Ga3AsSSe2 (Cm) by ML-r2SCAN and r2SCAN+rVV10 → birefringence 0.055
KBTe2 (Pmc21) by ML-r2SCAN, of the electrons alone, at long wavelengths → birefringence 0.537
BaSrAl4O8 (P21) by ML-r2SCAN → birefringence 0.011
CrTaO4 (C2/m) by ML-HSE06, on the structure from r2SCAN+U, of the electrons alone, at long wavelengths → birefringence 0.094
CsW3Cl9 (P-3) by ML-HSE06 → birefringence 0.055
Mg2Ga2Cu4WO10 (P2) by ML-HSE06, on the structure from r2SCAN+U, of the electrons alone, at long wavelengths → birefringence 0.199
Mg2Co2In (P4/mbm) by ML-r2SCAN → birefringence 0.539
Co(SeO4)F (P-1) by ML-HSE06 → birefringence 0.168
Lu4Ti4Nb3AgO22 (P-31m) by ML-PBEsol+U → birefringence 0.145
HfTiGeO5 (P-1) by ML-HSE06, on the structure from r2SCAN+U, of the electrons alone, at long wavelengths → birefringence 0.133
KGdCu3H5C8O7 (P21/c) by ML-HSE06 → birefringence 0.155
In2GaAlSe6 (C2/c) by ML-r2SCAN, of the electrons alone, at long wavelengths → birefringence 0.150
K6Sr3Mn10O28 (Pnma) by ML-HSE06, on the structure from r2SCAN+U, of the electrons alone, at long wavelengths → birefringence 0.205
TlZn(CO3)F (I41/a) by ML-r2SCAN and HSE06 → birefringence 0.070
RbDyNiWO6 (P21) by ML-HSE06 → birefringence 0.097
Zn2TaMoO6 (P21/m) by ML-HSE06 → birefringence 0.102
Y2NiSiO6 (I-42d) by ML-HSE06, on the structure from r2SCAN+U, of the electrons alone, at long wavelengths → birefringence 0.029
KAlTaO3F3 (Ima2) by ML-HSE06 → birefringence 0.098
Ba5Te3O14 (C222) by ML-r2SCAN → birefringence 0.034
AgFe(SO4)F (C2/c) by ML-HSE06 → birefringence 0.028
Mn3In2Br8 (C2/m) by ML-HSE06 → birefringence 0.079
KMg2Bi2N3O11 (P212121) by ML-r2SCAN → birefringence 0.076
Tb2MgTiO6 (P21/c) by ML-HSE06 → birefringence 0.050
Sr3MgO4 (Pm-3m) by ML-r2SCAN, of the electrons alone, at long wavelengths → birefringence 0.000
Al5As3S3 (Pmm2) by ML-HSE06 → birefringence 0.037
CaZn3V4O12 (C2) by ML-r2SCAN+U and HSE06 → birefringence 0.196
Sr2Sb2O7 weberite by ML-r2SCAN → birefringence 0.019
CaWO3 (C2221) by ML-r2SCAN+U and PBEsol+U → birefringence 0.668
AlHF2 (P21/m) by ML-HSE06, of the electrons alone, at long wavelengths → birefringence 0.076
CoP2O6 (C2/c) by ML-r2SCAN+U and HSE06 → birefringence 0.028
NiIrF6 (P-1) by ML-PBEsol+U → birefringence 0.080
C6H6CuIO4 (Cmcm) by ML-r2SCAN and r2SCAN+rVV10 → birefringence 0.276